Machine-learning estimates, not calculations

Pm-3m FeCo(110) on Pnma BaH2(100) / ML-estimated r²SCAN+rVV10 (remark: this method failed a lab check: work of separation) / work of separation per unit area 1.65 J/m^2
GaSb(100) (F$\bar{4}$3m)/Bi$_{2}$O$_{2}$Se(101) (I4/mmm) interface / ML-estimated r²SCAN+rVV10 / work of separation per unit area 0.81 J/m^2
Fddd TiSi2(010) on C2/m CoGe(110) / ML-estimated r²SCAN+rVV10 / work of separation per unit area 3.62 J/m^2
Pm-3m TiRu(110) on Cc Ga2Se3(010) / ML-estimated r²SCAN+rVV10 (remark: this method failed a lab check: work of separation) / work of separation per unit area 2.33 J/m^2
Ag(100) (Fm$\bar{3}$m)/Hf(10$\bar{1}$0) (P6$_{3}$/mmc) interface / ML-estimated r²SCAN+rVV10 / work of separation per unit area 2.81 J/m^2
ZrMo$_{2}$(111) (Fd$\bar{3}$m)/ScRh$_{3}$(100) (Pm$\bar{3}$m) interface / ML-estimated r²SCAN+rVV10 / work of separation per unit area 5.62 J/m^2
YPt$_{2}$(100) (Fd$\bar{3}$m)/ZrGe(110) (Pnma) interface / ML-estimated r²SCAN+rVV10 / work of separation per unit area 2.87 J/m^2
ZrPtGe(100) (Pnma)/NbPd$_{3}$(001) (I4/mmm) interface / ML-estimated r²SCAN+rVV10 / work of separation per unit area 4.12 J/m^2
TaN(10$\bar{1}$0) (P$\bar{6}$m2)/RbGeI$_{3}$(110) (Pm$\bar{3}$m) interface / ML-estimated r²SCAN+rVV10 (remark: this method failed a lab check: work of separation) / work of separation per unit area 0.25 J/m^2
TiSi$_{2}$(001) (Fddd)/Ag$_{2}$BaGeS$_{4}$(110) (I$\bar{4}$2m) interface / ML-estimated r²SCAN+rVV10 (remark: this method failed a lab check: work of separation) / work of separation per unit area 1.35 J/m^2
Ce(111)/HfC(110) interface / ML-estimated r²SCAN+rVV10 (remark: this method has passed no lab check, and failed one on pairs that react) / interface separation energy 4.09 J/m^2
LaRhO$_{3}$(100) (Pnma)/LaFeO$_{3}$(100) (Pnma) interface / ML-estimated r²SCAN+rVV10 / work of separation per unit area 3.33 J/m^2
Co(100) (Fm$\bar{3}$m)/SnSe$_{2}$(0001) (P$\bar{3}$m1) interface / ML-estimated r²SCAN+rVV10 (remark: this method failed a lab check: work of separation) / work of separation per unit area 2.25 J/m^2
MoP$_{2}$(010) (Cmc2$_{1}$)/TaO$_{2}$(101) (P4$_{2}$/mnm) interface / ML-estimated r²SCAN+rVV10 / work of separation per unit area 2.09 J/m^2
SrSn$_{2}$As$_{2}$(0001) (R$\bar{3}$m)/Ge$_{2}$Sb$_{2}$Te$_{5}$(0001) (P$\bar{3}$m1) interface / ML-estimated r²SCAN+rVV10 (remark: this method failed a lab check: work of separation) / work of separation per unit area 0.43 J/m^2
Pnma IrSi(011) on R-3m GaGeTe(0001) / ML-estimated r²SCAN+rVV10 (remark: this method failed a lab check: work of separation) / work of separation per unit area 0.52 J/m^2